# Output of a DFT surrogate for possibly hypothetical materials

With ML-r²SCAN, we obtain for orthorhombic Pd6CeCa5 (Pmmm) a bulk modulus B of 59 GPa.

Calculations on cubic Nb2MoHf (Fm-3m) with ML-r²SCAN yield a bulk modulus B of 173 GPa.

Calculations on the BiSc0.25Al0.75O3–CaZrO3 heterointerface, coherently strained to (001)-oriented SrTiO3 with an ML model of a dielectric-dependent hybrid + SOC (remark: this method failed a lab check) yield a band offset CBM(CaZrO3) − CBM(BiAl0.75Sc0.25O3) of 2.06 eV.

With ML-r²SCAN, we obtain for Ba6Al3Ga2AgS16 (C2/c) a shear modulus G of 17.9 GPa.

Calculations on tetragonal Al3Mn4Ti (P4/mmm) with ML-r²SCAN yield an estimated E_gap of 0.00 eV.

Calculations on monoclinic HgAg2GeTe2S2 (C2) with ML-r²SCANh yield an electronic dielectric constant of 9.0.

Calculations on NiP glass (atomic ratio Ni:P = 85:15) with ML-r²SCAN (remark: a learned potential made the glass) yield a mass density ρm of 8.43 g/cm3.

With ML-r²SCAN, we obtain for largely disordered CrHf on an amorphous ZrO2 substrate, interfacial oxygen 7 nm⁻² (remark: a learned potential made the glass) a work of separation with slabs frozen at the interface geometry of 3.82 J/m2.

Calculations on orthorhombic RbSb2C2O4F5 (P2_12_12_1) with ML-r²SCAN yield a static εr of 9.8.

With ML-r²SCAN, we obtain for FeGe on InAlAs2(110) an interfacial energy per unit area (γ_int) of 1.53 J/m2.

Calculations on amorphous Si93Lu7 oxide with ML-r²SCAN+rVV10 (remark: a learned potential made the glass) yield a mass density ρm of 2.59 g/cm3.

With ML-r²SCAN, we obtain for neutral V_O in hexagonal CaSi4O9 (P-6c2) (O-rich) a formation energy of 5.82 eV.

With ML-r²SCAN, we obtain for neutral V_W in orthorhombic Y2B3W2 (Cmmm) (W-rich) a formation energy of 2.87 eV.

With ML-r²SCAN+U and HSE06, we obtain for orthorhombic BNbO3 (Pnma) a static εr of 9.9.

Calculations on the Al0.9375In0.0625N–In0.0625Al0.0625Ga0.875N heterointerface, coherently strained to (10−10)-oriented ZnO with ML-HSE06 + SOC (remark: this method failed a lab check) yield a band offset CBM(In0.0625Al0.0625Ga0.875N) − CBM(In0.0625Al0.9375N) of -0.90 eV.

Calculations on monoclinic LaLiMg2Se4 (P2/m) with ML-r²SCAN+rVV10 yield an electron band mass of 0.51 mₑ.